# Approximate values from a learned model for known or invented materials

1. 2L-Sr2In2Se5: ML-r2SCAN+rVV10 (remark: this method failed a lab check) energy per unit area required to separate the layers 0.286 J/m^2
2. bilayer NbPd2Te3: ML-r2SCAN+rVV10 (remark: this method failed a lab check) energy per unit area required to separate the layers 0.378 J/m^2
3. 2L-Bi2Te2Se: ML-r2SCAN+rVV10 (remark: this method failed a lab check) energy per unit area required to separate the layers 0.294 J/m^2
4. 2L-TiSiTe: ML-r2SCAN+rVV10 (remark: this method failed a lab check) energy per unit area required to separate the layers 0.459 J/m^2
5. 2L-AuCl: ML-r2SCAN+rVV10 (remark: this method failed a lab check) energy per unit area required to separate the layers 0.258 J/m^2
6. bilayer ZnI2: ML-r2SCAN+rVV10 (remark: this method failed a lab check) energy per unit area required to separate the layers 0.189 J/m^2
7. bilayer TaOCl2: ML-r2SCAN+rVV10 (remark: this method failed a lab check) energy per unit area required to separate the layers 0.227 J/m^2
8. 2L-SiAs: ML-r2SCAN+rVV10 (remark: this method failed a lab check) energy per unit area required to separate the layers 0.257 J/m^2
9. 2L-Co3Pb2Se2: ML-r2SCAN+rVV10 (remark: this method failed a lab check) energy per unit area required to separate the layers 0.435 J/m^2
10. 2L-Al2Si4O11: ML-r2SCAN+rVV10 (remark: this method failed a lab check) energy per unit area required to separate the layers 0.239 J/m^2
11. 2L-TiTeS: ML-r2SCAN+rVV10 (remark: this method failed a lab check) energy per unit area required to separate the layers 0.319 J/m^2
12. 2L-CdBr2: ML-r2SCAN+rVV10 (remark: this method failed a lab check) energy per unit area required to separate the layers 0.185 J/m^2
13. 2L-Nb3SBr7: ML-r2SCAN+rVV10 (remark: this method failed a lab check) energy per unit area required to separate the layers 0.248 J/m^2
14. 2L-ThTe2I2: ML-r2SCAN+rVV10 (remark: this method failed a lab check) energy per unit area required to separate the layers 0.214 J/m^2
15. 2L-ScTe2Cl2: ML-r2SCAN+rVV10 (remark: this method failed a lab check) energy per unit area required to separate the layers 0.264 J/m^2
16. bilayer ThNBr: ML-r2SCAN+rVV10 (remark: this method failed a lab check) energy per unit area required to separate the layers 0.368 J/m^2
17. two-layer 1T-Nb2OSe2: ML-r2SCAN+rVV10 (remark: this method failed a lab check) energy per unit area required to separate the layers 0.359 J/m^2
18. bilayer CdPTe3: ML-r2SCAN+rVV10 (remark: this method failed a lab check) energy per unit area required to separate the layers 0.271 J/m^2
19. 2L-Ti5P2Te4: ML-r2SCAN+rVV10 (remark: this method failed a lab check) energy per unit area required to separate the layers 0.379 J/m^2
20. As2S3 bilayer (space group No. 2): ML-r2SCAN+rVV10 (remark: this method failed a lab check) energy per unit area required to separate the layers 0.261 J/m^2
21. 2L-NaTaCl6: ML-r2SCAN+rVV10 (remark: this method failed a lab check) energy per unit area required to separate the layers 0.217 J/m^2
22. 2L-PdSO3: ML-r2SCAN+rVV10 (remark: this method failed a lab check) energy per unit area required to separate the layers 0.309 J/m^2
23. bilayer USe2I2: ML-r2SCAN+rVV10 (remark: this method failed a lab check) energy per unit area required to separate the layers 0.223 J/m^2
24. 2L-CdC4P2H4Cl2: ML-r2SCAN+rVV10 (remark: this method failed a lab check) energy per unit area required to separate the layers 0.260 J/m^2
25. bilayer ZnSeO3(H2O): ML-r2SCAN+rVV10 (remark: this method failed a lab check) energy per unit area required to separate the layers 0.267 J/m^2
26. 2L-PbF4: ML-r2SCAN+rVV10 (remark: this method failed a lab check) energy per unit area required to separate the layers 0.437 J/m^2
27. 2L-Bi3Se4: ML-r2SCAN+rVV10 (remark: this method failed a lab check) energy per unit area required to separate the layers 0.315 J/m^2
28. 2L-SrBr2(H2O)2: ML-r2SCAN+rVV10 (remark: this method failed a lab check) energy per unit area required to separate the layers 0.472 J/m^2
29. bilayer GeTe2: ML-r2SCAN+rVV10 (remark: this method failed a lab check) energy per unit area required to separate the layers 0.334 J/m^2
30. BiBr3 bilayer (space group No. 12): ML-r2SCAN+rVV10 (remark: this method failed a lab check) energy per unit area required to separate the layers 0.179 J/m^2
31. 2L-MnF4: ML-r2SCAN+rVV10 (remark: this method failed a lab check) energy per unit area required to separate the layers 0.275 J/m^2
32. bilayer Cu3Te2O6Br2: ML-r2SCAN+rVV10 (remark: this method failed a lab check) energy per unit area required to separate the layers 0.272 J/m^2